Output of a DFT surrogate for materials that may not exist (not simulated directly):

the interface between Ag(111) and GeO2(0001) (quartz type) was studied in ML-r²SCAN+rVV10 with HSE06 band edges, where its electron barrier equals 0.30 eV.